Surrogate-model predictions

Calculations on a nearest-neighbor pair of a V_Mg vacancy and the Mg vacancy in MgO (space group Fm-3m) with estimated HSE06 (remark: shallow levels aren't counted) yield a ε(0/-1) − E_V of 1.01 eV.

With surrogate HSE06, we obtain for Ga on the La sublattice in the first coordination shell of substitutional Cd on the Al site in rhombohedral LaAlO3 (remark: shallow levels aren't counted) a ε(+1/0) − E_V of 0.58 eV.

Calculations on a nearest-neighbor pair of Zn in place of one Si atom and substitutional Nb on the Si sublattice in sinoite (Si2N2O) with ML-predicted HSE06 yield an energy gain upon Nb_Si(0) + Zn_Si(-2) → Nb_Si–Zn_Si(-2) of 0.24 eV.

Calculations on Mn migration by the interstitial mechanism in ZnTe (space group F-43m) (zinc-blende, charge +2) with ML-HSE06 yield a hopping barrier for long-range diffusion of 0.66 eV.

With ML-HSE06, we obtain for a complex of a N atom occupying an O site and a Si vacancy in alpha-quartz SiO2 (space group P3221) (remark: shallow levels aren't counted) a ε(+1/0) above the valence band maximum of 2.85 eV.

Calculations on the C monovacancy immediately neighbouring interstitial Na in 3C-SiC with estimated HSE06 yield a fixed-charge binding energy (q = +2) of 0.41 eV.

With estimated HSE06, we obtain for the 1NN complex of a single Na interstitial with Nb occupying one Ga site in wurtzite GaN (space group P63mc) (remark: shallow levels aren't counted) a ε(+3/+2) − E_V of 1.59 eV.

With ML-estimated HSE06, we obtain for Na occupying one Cd site immediately neighbouring the Ni_i defect in cubic CdTe a binding energy (positive if they attract) (Na_Cd(-1) + Ni_i(+1) → Na_Cd–Ni_i(0)) of 0.53 eV.

Calculations on a single Ti atom replacing Si adjacent to substitutional Se on the N site in beta-Si3N4 (space group P63/m) with ML-predicted HSE06 (remark: shallow levels aren't counted) yield a transition level for -1/-2 relative to the VBM of 5.54 eV.

Calculations on a single Sn atom replacing Zn and Ca occupying one Zn site on neighbouring sites in B4 ZnO with ML-estimated HSE06 yield a binding energy of the neutral pair of 0.03 eV.

With ML-predicted HSE06, we obtain for the N_i defect next to an empty O lattice site in monoclinic HfO2 (space group P21/c) (remark: shallow levels aren't counted) a CBM-referenced depth of ε(+5/+4) of 5.05 eV.

Calculations on the 1NN complex of Mo substituting for Al with Be substituting for Al in α-Al2O3 with estimated HSE06 yield a binding energy (positive if they attract) (Be_Al(-1) + Mo_Al(+3) → Be_Al–Mo_Al(+2)) of 1.75 eV.

Calculations on a nearest-neighbor pair of a Be_i interstitial and Zn in place of one In atom in bixbyite In2O3 (space group Ia-3) with ML-HSE06 yield a binding energy (attraction positive) for Zn_In(0) + Be_i(+2) → Zn_In–Be_i(+2) of 0.69 eV.

Calculations on Re_La bound to a nearest-neighbour La vacancy in charge state -2 in La2O3 (hexagonal) with ML-predicted r2SCAN yield a migration barrier of 2.28 eV.

Calculations on Mg replacing a Ga atom paired with an extra, interstitial Co atom in β-Ga2O3 with ML-estimated HSE06 yield a binding energy of the complex formed via Mg_Ga(-1) + Co_i(+1) → Mg_Ga–Co_i(0) of 0.62 eV.

With ML-estimated HSE06, we obtain for Sn substituting for Ge next to a missing Ge atom in rutile GeO2 (space group P42/mnm) (remark: shallow levels aren't counted) a ε(0/-1) above the valence band maximum of 1.7 eV.

With estimated HSE06, we obtain for Ga replacing a B atom next to interstitial Cl in bulk hexagonal BN (remark: shallow levels aren't counted) a location of ε(+1/-1) above the valence band edge of 3.22 eV.

With ML-predicted HSE06, we obtain for the La_Zr-Ni_i pair in monoclinic ZrO2 (space group P21/c) an energy released by the reaction La_Zr(-1) + Ni_i(0) → La_Zr–Ni_i(-1) of 0.34 eV.

With ML-predicted HSE06, we obtain for C on the Al sublattice and one Hf atom in place of a host Al atom on neighbouring sites in wurtzite AlN an energy lowering upon pairing, C_Al(+1) + Hf_Al(+1) → C_Al–Hf_Al(+2) of 0.06 eV.

Calculations on an extra Co atom between lattice sites paired with one Ni atom in an interstitial position at nearest-neighbour distance in silicon with ML-predicted HSE06 (remark: shallow levels aren't counted) yield a thermodynamic charge transition level (+1/0) from the valence band of 1.02 eV.

With ML-estimated HSE06, we obtain for Ca on Sn's site next to I on O's site in rutile SnO2 a binding energy evaluated at the valence band's top of 2.89 eV.

Calculations on Ge substituting for Cu with the Ta_Cu substitutional defect as its nearest neighbour in cuprite Cu2O with ML-estimated HSE06 (remark: shallow levels aren't counted) yield a +3/+2 ionization level above the VBM of 0.47 eV.

With surrogate HSE06, we obtain for Sc on Ti's site next to interstitial Cr in rutile TiO2 (remark: shallow levels aren't counted) a (0/-1) level measured from the valence band maximum of 3.14 eV.

Calculations on vacancy-mediated Nb_Ga (V_Ga partner) in charge state -2 in GaSb (zinc-blende) with estimated r2SCAN yield a migration barrier of 1.75 eV.